# Values estimated by a neural network for real and hypothetical materials (not calculations)

Bi3O2Se (P-3m1, #164), V_Se× defect, Se-rich conditions | ML-r2SCAN+rVV10 | formation energy: 1.90 eV
amorphous Mg–As–Se–S (30 at.% Mg, 31 at.% As, 24 at.% Se and 15 at.% S) | ML-r²SCAN (remark: a learned potential made the glass) | static dielectric constant: 11.9
amorphous silicon lanthanum calcium lithium oxide (La/(Si+La+Ca+Li) = 0.1, Ca/(Si+La+Ca+Li) = 0.08, Li/(Si+La+Ca+Li) = 0.07) | ML-r2SCAN+rVV10 (remark: a learned potential made the glass) | density: 2.84 g/cm3
CuPd(110)/BeAl2O4(100) (olivine type) interface | ML-r2SCAN+rVV10 (remark: this method failed a lab check) | work of separation: 1.68 J/m^2
TiMoMg2 (Fm-3m), (331) surface | ML-GGA-PBEsol | work function Φ: 3.81 eV
InGaTeSe4 (Cc), (11-1) surface, from the bulk band edges | ML-r²SCAN | valence band maximum below the vacuum level: 5.66 eV
KPrTe2(0001)/Sr2GeSe4(100) stack | ML-r2SCAN+rVV10 (remark: this method failed a lab check) | work of separation: 0.58 J/m^2
Cu4ScLu (F-43m, #216), V_Cu× defect, Cu-rich conditions | ML-r²SCAN | formation energy: 1.34 eV